Estimates, from a fitted model

compound | ML-estimated fundamental band gap [eV]
Rb2LiYbI6 (rubidium lithium ytterbium iodide) = 2.4
LaKCdAs2 (lanthanum potassium cadmium arsenide) = 1.0
Cu2ZnGeS3.28Se0.72 = 2.0
Sn0.95In0.04Ga0.04Te0.94O0.06 = 0.38
Gd1.2Ho0.8S3 (gadolinium holmium sulfide) = 2.2
Ba3CaHo2O7 = 4.8
K3La0.99Pr0.01P2O8 = 7.6
Mg0.25Hg6.75Se2 (magnesium mercury selenide) = 0.60
Cd3H8C10N18 = 4.3
Ba6Al3.84In0.16B14O33 [P-1] = 4.3
KBiTe2 (potassium bismuth telluride) = 0.58
Cs1.8Rb0.2ZrBr6 = 3.5
K2La1.8Ce0.2Sb2S9 = 2.0
ZnCdSiPdS5 = 2.2
SrBeSO = 4.3
LiNbN2 (lithium niobium nitride) [R-3m] = 1.7